Surrogate-model predictions

At the surrogate r²SCAN+rVV10 level, Ta2GaC (0001) [P63/mmc] on a NdMg2 (111) [Fd-3m] substrate shows a work of separation of 3.15 J/m². At the surrogate r²SCAN+rVV10 level, SrNbO3 (010) [Pnma] on a GeTe (100) [Fm-3m] substrate (remark: this method failed a lab check: work of separation) shows a work of separation of 1.25 J/m². According to surrogate r²SCAN+rVV10, Zr3Te (110) [I-4] on a GdScO3 (100) [Pnma] substrate (remark: this method failed a lab check: work of separation) has a work of separation of 2.32 J/m². According to surrogate r²SCAN+rVV10, CuAlO2 (10-10) [P63/mmc] on a SrHfO3 (010) [Pnma] substrate has a work of separation of 1.12 J/m². At the surrogate r²SCAN+rVV10 level, Pd2Si (11-21) [P-62m] on a Tm2O2S (01-11) [P-3m1] substrate (remark: this method failed a lab check: work of separation) shows a work of separation of 1.44 J/m². At the surrogate r²SCAN+rVV10 level, CoSn2 (110) [I4/mcm] on an Yb (110) [Fm-3m] substrate shows a work of separation of 2.47 J/m². According to surrogate r²SCAN+rVV10, ZnIn2Se4 (100) [I-4] on a BaTiO3 (100) [P4mm] substrate has a work of separation of 0.32 J/m². At the surrogate r²SCAN+rVV10 level, P6/mmm ZrB2(10-11) on Pnma LaFeO3(100) (remark: this method failed a lab check: work of separation) shows a work of separation of 2.32 J/m². At the surrogate r²SCAN+rVV10 level, TaRu (101) [P4/mmm] on a ScPdSb (100) [F-43m] substrate (remark: this method failed a lab check: work of separation) shows a work of separation of 2.62 J/m². According to surrogate r²SCAN+rVV10, CuAu(101) on Mo-ended SrMoO3(001) (cubic perovskite structure) (remark: this method has passed no lab check, and failed one on pairs that react) has a work of separation of 1.67 J/m². According to surrogate r²SCAN+rVV10, MoO2 (001) [P42/mnm] on a Mg (10-11) [P63/mmc] substrate has a work of separation of 2.25 J/m². According to surrogate r²SCAN+rVV10, Im-3m Mo(110) on Fd-3m C(111) (remark: this method failed a lab check: work of separation) has a work of separation of 5.87 J/m². According to surrogate r²SCAN+rVV10, NbGa3 (112) [I4/mmm] on a HoHg (100) [Pm-3m] substrate has a work of separation of 2.88 J/m². According to surrogate r²SCAN+rVV10, Ba3Nb2O8 (0001) [R-3m] on a Li2Te (111) [Fm-3m] substrate has a work of separation of 0.72 J/m². At the surrogate r²SCAN+rVV10 level, LaMg2 (111) [Fd-3m] on a LiGa (100) [Fd-3m] substrate shows a work of separation of 1.74 J/m². At the surrogate r²SCAN+rVV10 level, BaO2H2 (001) [P21/c] on an AgAuF4 (112) [I4/mcm] substrate shows a work of separation of 0.87 J/m².